Crystal	Functional	Areal energy density of the interface [J m-2]
Tb in contact with α-Ga$_2$O$_3$ (11$\bar{2}$0)	ML-r²SCAN	-7.1
VPd$_3$ in contact with Si (001)	ML-r²SCAN	-0.8
Nb3Te on ZnO(0001)	ML-r²SCAN	-1.6
HfN in contact with diamond (111)	ML-r²SCAN	3.0